## cubic SrScIr (F-43m)
ML-r2SCAN meta-GGA results
atomization energy per atom with SOC: 4.54 eV per atom

## monoclinic YbNbSiO<sub>5</sub> (Pm)
ML-r2SCAN meta-GGA results
atomization energy per atom with SOC: 6.51 eV per atom

## orthorhombic Zr<sub>2</sub>In<sub>3</sub>Pd (Pmm2)
ML-r2SCAN meta-GGA results
atomization energy per atom with SOC: 4.12 eV per atom

## tetragonal YHf<sub>3</sub>Mg<sub>2</sub>Nb<sub>3</sub>Ru<sub>6</sub>Au (P4/mmm)
ML-r2SCAN meta-GGA results
atomization energy per atom with SOC: 5.84 eV per atom

## Sc3STe2 (P-3m1)
ML-r²SCAN+rVV10 results
atomization energy per atom with SOC: 4.91 eV per atom

## monoclinic Np<sub>12</sub>O<sub>29</sub> (C2/m)
ML-r2SCAN meta-GGA results
atomization energy per atom with SOC: 6.54 eV per atom

## Sc3TiZr4Sb8 (R-3m)
ML-r2SCAN meta-GGA results
atomization energy per atom with SOC: 4.55 eV per atom

## orthorhombic Ag<sub>4</sub>SiSe<sub>4</sub> (Pnma)
ML-r2SCAN meta-GGA results
atomization energy per atom with SOC: 3.19 eV per atom

## tetragonal WNi<sub>9</sub>Au<sub>2</sub> (P4/mmm)
ML-r2SCAN meta-GGA results
atomization energy per atom with SOC: 4.60 eV per atom

## rhombohedral NaGaAg<sub>2</sub>Cl<sub>6</sub> (R3)
ML-r²SCAN+rVV10 results
atomization energy per atom with SOC: 3.07 eV per atom

## tetragonal PtGa<sub>4</sub>Al (I4/mcm)
ML-r2SCAN meta-GGA results
atomization energy per atom with SOC: 3.68 eV per atom

## monoclinic NiAuTeO<sub>6</sub> (C2)
ML-r2SCAN meta-GGA results
atomization energy per atom with SOC: 3.69 eV per atom

## Ca3Y9Si12Rh4 (Immm)
ML-r2SCAN meta-GGA results
atomization energy per atom with SOC: 5.22 eV per atom

## tetragonal Pt<sub>5</sub>PdZn<sub>4</sub> (P4/mmm)
ML-r2SCAN meta-GGA results
atomization energy per atom with SOC: 4.08 eV per atom

## monoclinic Ba<sub>2</sub>Cu<sub>9</sub>Sb<sub>4</sub>As<sub>3</sub>Pd<sub>16</sub> (P2<sub>1</sub>/m)
ML-r²SCAN+rVV10 results
atomization energy per atom with SOC: 4.24 eV per atom

## tetragonal Ba<sub>2</sub>Sr<sub>2</sub>SiTe<sub>10</sub> (I-4)
ML-r²SCAN+rVV10 results
atomization energy per atom with SOC: 3.48 eV per atom

## rhombohedral Hf<sub>2</sub>Ir<sub>3</sub>Bi (R-3m)
ML-r2SCAN meta-GGA results
atomization energy per atom with SOC: 6.08 eV per atom

## orthorhombic La<sub>2</sub>PdPtGa<sub>2</sub> (Pmc2<sub>1</sub>)
ML-r2SCAN meta-GGA results
atomization energy per atom with SOC: 4.74 eV per atom

## monoclinic Y<sub>4</sub>Tl<sub>2</sub>PN<sub>2</sub> (C2/m)
ML-r²SCAN+rVV10 results
atomization energy per atom with SOC: 5.06 eV per atom

## monoclinic Pd<sub>8</sub>Al<sub>2</sub>Ge (C2/m)
ML-r2SCAN meta-GGA results
atomization energy per atom with SOC: 4.58 eV per atom

## cubic Cd<sub>2</sub>DyTaO<sub>6</sub> (Fm-3m)
ML-r2SCAN meta-GGA results
atomization energy per atom with SOC: 5.63 eV per atom

## rhombohedral Sc<sub>4</sub>CuIn<sub>2</sub>Zn (R-3m)
ML-r2SCAN meta-GGA results
atomization energy per atom with SOC: 3.68 eV per atom

## MnRuSn4 (I422)
ML-r2SCAN meta-GGA results
atomization energy per atom with SOC: 3.70 eV per atom

## Co2MgTi (P4/mmm)
ML-r2SCAN meta-GGA results
atomization energy per atom with SOC: 4.08 eV per atom

## orthorhombic Ta<sub>6</sub>Mn<sub>6</sub>Ga<sub>2</sub>TePd (Pmmn)
ML-r2SCAN meta-GGA results
atomization energy per atom with SOC: 4.97 eV per atom

## tetragonal Zr<sub>2</sub>CrNiIr<sub>2</sub>Au<sub>2</sub> (P-4m2)
ML-r2SCAN meta-GGA results
atomization energy per atom with SOC: 5.37 eV per atom

## MnCo2Pd2Ru4Pt3 (P63mc)
ML-r2SCAN meta-GGA results
atomization energy per atom with SOC: 5.12 eV per atom

## Ti2PdPtCu2Ni2 (P-4m2)
ML-r2SCAN meta-GGA results
atomization energy per atom with SOC: 4.89 eV per atom

## tetragonal Sn<sub>4</sub>As<sub>2</sub>S (I-42m)
ML-r²SCAN+rVV10 results
atomization energy per atom with SOC: 3.24 eV per atom

## monoclinic PdAg<sub>6</sub>Au<sub>5</sub> (C2/m)
ML-r2SCAN meta-GGA results
atomization energy per atom with SOC: 3.35 eV per atom

## monoclinic Al<sub>6</sub>Mg<sub>2</sub>Te<sub>3</sub>S (C2/m)
ML-r²SCAN+rVV10 results
atomization energy per atom with SOC: 3.36 eV per atom

## monoclinic Rh<sub>6</sub>Zr<sub>2</sub>Zn (C2/m)
ML-r2SCAN meta-GGA results
atomization energy per atom with SOC: 5.56 eV per atom